Predictions of a model fitted to DFT for materials that may not exist

Calculations on a triniobium germanide(023) slab [No. 63] with ML-r²SCAN yield a workfunction of 4.10 eV.

Calculations on BCPSi [No. 160] with ML-r²SCAN (remark: without LO-TO splitting) yield a highest phonon wavenumber at q = 0 (without LO–TO splitting) of 920 cm^-1.